Crystal  Symmetry  Theory  Largest shear component of the piezoelectric strain tensor [pC/N]
Cd(OH)F  P212121  ML-DFT (r2SCAN)  6.8